# Learned estimates of DFT results for materials that may not exist

compound & symmetry & system & method & remark & result \\
\hline
DyMn3Nb2 & P6/mmm, #191 & - & ML-r2SCAN & - & shear modulus 60 GPa \\
LaScZn2Ga2 & P-3m1, #164 & - & ML-r2SCAN & - & plasma frequency 3.3 eV \\
Ca6Zn5Si & Cmmm & Zn and Si on each other's sites, charge: 0 & ML-r2SCAN & - & energy to exchange two nearby atoms -0.1 eV \\
SrLaWAsO6 & P2_1, #4 & - & ML-r²SCAN+U & - & predicted band gap 1.7 eV \\
Ga3O2F5 & Pnma & - & ML-r2SCAN & without LO-TO splitting & highest zone-center phonon 783 cm⁻¹ \\
NaYSeS & P1, #1 & Nd on the Na site & ML-r²SCAN+rVV10 with HSE06 band edges & further charges may be stable; 4f levels left out & transition level above valence band (+1/0) 2.8 eV \\
1L-PtTe2 supported on Sn (101) & - & - & ML-r²SCAN+rVV10 with HSE06 band edges & this method failed a lab check & electron barrier 0.7 eV \\
P6/mmm YB2(10-11) on I4/mmm PbF4(001) & - & - & ML-r²SCAN+rVV10 with HSE06 band edges & this method failed a lab check & electron barrier -0.1 eV \\
TaNbV12Fe3Mo7 & Pm, #6 & - & ML-r2SCAN & - & shear modulus 78 GPa \\
amorphous 40.6Nb2O5-43.8HfO2-15.6Ta2O5 (mol%) & - & - & ML-r2SCAN & a learned potential made the glass & static dielectric constant 20 \\
amorphous Ge38Te41Se21 & - & - & ML-r²SCAN with HSE06's shift & a learned potential made the glass; this method failed a lab check & predicted Tauc gap 0.6 eV \\
amorphous 54La2O3-41Ta2O5-5Al2O3 (mol%) & - & - & an ML model of a learned potential & - & density 6.1 g/cm³ \\
Sb3Si on amorphous Al2O3 & - & - & ML-r2SCAN & a learned potential made the glass & unrelaxed work of separation 0.3 J/m² \\
Ca3BeSc3Se8 & R-3m, #166 & - & ML-r2SCAN & - & predicted band gap 0.0 eV \\
silver tetrathiophosphate & Pmn2_1, #31 & La on the Ag site, optimal growth conditions for forming the defect & ML-r²SCAN with HSE06 band edges & further charges may be stable & formation energy with Fermi level in mid gap 2.5 eV \\
Au4CdP12 & P2_1/c, #14 & - & ML-r2SCAN & - & electronic permittivity by r2SCAN 15 \\
ordered Mg0.5Zn0.5O & I-42d, #122 & at T = 300 K & ML-r2SCAN & - & isotopically pure lattice thermal conductivity 32 W/(m K) \\
In0.4375Al0.5625As–In0.5Ga0.5P heterointerface, coherently strained to (001)-oriented InP & - & - & ML-HSE06 + spin-orbit coupling & this method failed a lab check & hole barrier from the first layer into the second 0.0 eV \\
Cr2AlC (0001) (P6_3/mmc)/V3B4 (112) (Immm) junction & - & - & ML-r²SCAN+rVV10 & this method failed a lab check & work of separation 5.4 J/m² \\
Cs2KCo3O6 (021) surface & P222_1, #17 & from the bulk band edges & ML-r²SCAN+U & - & ionization energy 4.0 eV \\
HgZn2Se2Br2 & Imm2, #44 & - & ML-r2SCAN & - & formation energy -0.7 eV per atom \\
LaScSn2O2 & R3m & - & ML-r2SCAN & - & formation energy -2.2 eV per atom \\
Co94P3Li3 glass & - & - & ML-r2SCAN & a learned potential made the glass; the modulus is about 15% above a fully relaxed glass's & Young's modulus 151 GPa \\
Ga8SbAs7 & F-43m & As and Sb on each other's sites, charge: 0 & ML-r2SCAN & - & energy to exchange two nearby atoms -0.3 eV \\
rocksalt cerium monoxide & - & - & ML-r²SCAN+U & - & predicted band gap 0.0 eV \\
YRhSe3 & P2_1/m, #11 & Se antisite on the Rh site & ML-r²SCAN+rVV10 with HSE06 band edges & further charges may be stable & transition level above valence band (0/-1) 0.6 eV \\
FrCaPuCl6 & P1, #1 & - & ML-r²SCAN+rVV10 & - & formation energy -2.5 eV per atom \\
BiAlTeO6 & P312, #149 & - & ML-r2SCAN & - & electronic permittivity by r2SCAN 4.4 \\
In0.375Ga0.625As0.1875P0.8125–GaAs0.5P0.5 heterointerface, coherently strained to (110)-oriented GaAs & - & - & ML-HSE06 + spin-orbit coupling & this method failed a lab check & electron barrier from the first layer into the second 0.1 eV \\
AlTi4N5 (112) surface & I4/mmm, #139 & - & ML-r2SCAN & - & surface energy 1.9 J/m² \\
Hf2Zn3 & I4/mmm, #139 & - & ML-r2SCAN & - & phonon-limited resistivity at 300 K 25 μΩ cm \\
Pb2SCl2 & P-3m1 & - & ML-HSE06 & - & predicted band gap 2.4 eV \\